Within ML-r²SCAN, Pd6CuAl [I4/mmm] is found to have an rms band velocity at the Fermi level of 5.11 ×10⁵ m/s.

Within ML-r²SCAN, Ba5In2Al3Sn [P-6m2] is found to have a solar absorptivity of the opaque material of 48.7 %.

Within ML-r2SCAN+rVV10, Ge7H13ClBr2O [P-1] is found to have a universal anisotropic index of 1.63.

Within ML-r²SCAN, Sr3Sn4Ga2As6 [P2/m] is found to have a net magnetic moment μ of 0.000 μB per atom.

Li2NbVS4 [Pmma] was studied in ML-r2SCAN+rVV10, where its net magnetic moment μ equals 0.000 μB per atom.

Within ML-r²SCAN, Mg5TiF6 [Cmmm] is found to have a C13 of 55 GPa.

Within ML-r²SCAN, Mg8FeIn2 [Immm] is found to have an absorptive part of the interband relative permittivity at 1 eV of 38.2.

LaInSr2B2N2 [P4mm] was studied in ML-r²SCAN, where its volume-specific absorption cross-section σ_abs/V of a small sphere in H₂O (700–1350 nm) equals 9.7 μm²/μm³.